# Surrogate-model predictions for possibly hypothetical materials

Calculations on NaTaO3/LaLuO3 on KNbO3(001) with an ML model of a dielectric-dependent hybrid with spin–orbit coupling (remark: this method failed a lab check) yield a hole barrier from the first layer into the second of -0.52 eV. Calculations on B2 O5 Sn1 in Pnma with ML-HSE06 yield an electronic permittivity of 2.98. Calculations on ordered Zn₀.₅Hg₀.₅Co₂SnO₆ in P-1 (carriers: electrons) with ML-HSE06 with spin-orbit coupling where it matters, over all directions yield an electron effective mass of 0.68 m_e. Calculations on PdCoO₂(01-12) covered by hexagonal BN(0001), coincidence cell 3 with ML-r2SCAN+rVV10 (remark: this method failed a lab check) yield a work of separation of 0.49 J/m². Calculations on HgAl4As4Se in R3m with ML-HSE06, on the structure from r2SCAN yield an electronic permittivity in HSE06 of 8.3. With ML-r2SCAN+rVV10, we obtain for P₂Se₃(010) [P2₁/c] covered by cubic La₂O₃(110) (remark: this method failed a lab check) a work of separation of 0.48 J/m². With ML-HSE06 with spin–orbit coupling, we obtain for the Al₀.₁₈₇₅Ga₀.₈₁₂₅As₀.₈₇₅P₀.₁₂₅–Si₀.₆₂₅Ge₀.₃₇₅ heterointerface, strained to GaAs (001) (remark: this method failed a lab check) a hole barrier from the first layer into the second of -0.27 eV. Calculations on SnVO(AsO4) in P-1 with ML-r2SCAN+U yield a shear modulus of 41.5 GPa. With ML-r2SCAN+rVV10, we obtain for P4/nmm NdOBr(001) on Pbcn CaNb2O6(010) (remark: this method failed a lab check) a work of separation of 0.48 J/m². With ML-r2SCAN+U, we obtain for GdMoO3 in R-3c an electron effective mass of 2.10 m_e. With ML-r2SCAN+U and HSE06, we obtain for copper(II) aluminate in Imma an electronic permittivity of 3.46. Calculations on ML PtS₂ on a VTe₂ electrode with ML-r2SCAN+rVV10 with HSE06 band edges (remark: this method failed a lab check) yield an electron barrier of 0.74 eV. Calculations on glassy GeB:H (48 at.% Ge, 27 at.% B and 25 at.% H, ρ = 2.555 g/cm³) with ML-r2SCAN+rVV10 (remark: a learned potential made the glass) yield a formation energy of 0.33 eV/atom. With ML-r2SCAN+rVV10, we obtain for the Y(0001)/Ta-ended TaN(10−11) (tungsten carbide structure) interface (remark: this method failed a lab check) a work of separation of 3.26 J/m². Calculations on amorphous TaYO4 on SiGe with ML-r2SCAN with hybrid band edges (remark: a learned potential made the glass; this method failed a lab check) yield an electron barrier of 1.58 eV. With ML-r2SCAN, we obtain for C3 Hf4 Ta2 in Fm-3m a plasma frequency of 3.04 eV. Calculations on Mo1 Sc1 V1 in Amm2 with ML-r2SCAN yield a plasma frequency of 2.36 eV. With ML-r2SCAN, we obtain for C₁₆H₃₂CoN₂O₁₆P₄ in P-1 an electron effective mass of 26.1 m_e. With ML-HSE06 on a learned potential's paths, we obtain for S migration by the interstitial mechanism in Ca10Ti5Se8S12 in P-1 (path: the easiest) a migration barrier of 0.66 eV. With ML-r2SCAN+rVV10, we obtain for glassy Sn–In–W–O (24.9 at.% Sn, 5.3 at.% In, 3 at.% W and 66.8 at.% O) (remark: a learned potential made the glass) a formation energy of -1.79 eV/atom. Calculations on an As2 K3 Zn2(11-20) slab in R-3m with ML-LDA yield a surface energy of 0.34 J/m2. With ML-r2SCAN with HSE06's shift, we obtain for glassy Al–P–Nb–O (13.3 at.% Al, 12 at.% P, 7.1 at.% Nb and 67.6 at.% O) (remark: a learned potential made the glass; this method failed a lab check) an estimated Tauc gap of 4.58 eV. Calculations on MgB₉N(0001) covered by Ag(100) with ML-r2SCAN+rVV10 (remark: this method failed a lab check) yield a work of separation of 2.07 J/m². With ML-r2SCAN+rVV10 with HSE06 band edges, we obtain for the Na(110)/ZrO₂(−111) (baddeleyite structure) interface an electron barrier of 0.53 eV. With ML-r2SCAN, we obtain for Ca3 Cs14 Cu17 O38 in P-1 a formation energy of -1.21 eV/atom. With ML-DD-RSH-CAM, we obtain for a boron-for-nitrogen substitution in C1 N1 in P6₃/mmc (remark: further charges may be stable) a transition level above valence band (+1/0) of 1.15 eV. Calculations on glassy GeSiAsSe (atomic ratio Ge:Si:As:Se = 4:24:25:47) with ML-r2SCAN+D3 (remark: a learned potential made the glass) yield an estimated gap without tail states of 1.87 eV. Calculations on CuIn5S8 in F-43m with ML-r2SCAN yield an estimated band gap of 0.32 eV. With ML-r2SCAN+rVV10 with HSE06 band edges, we obtain for P63/mmc CuS(0001) on P-3m1 BaMg2P2(0001) (remark: this method failed a lab check) an electron barrier of 0.60 eV. With ML-r2SCAN, we obtain for a Ba2 O5 W1(001) slab in C2/m (from the bulk band edges) an ionization potential of 4.82 eV. With ML-r2SCAN, we obtain for a C26 La6 Ti20 W1(011) slab in Imm2 a surface energy of 1.59 J/m2. Calculations on Ga2 N1 O4 Ta1 in Pnma with ML-HSE06 yield an estimated band gap of 4.24 eV.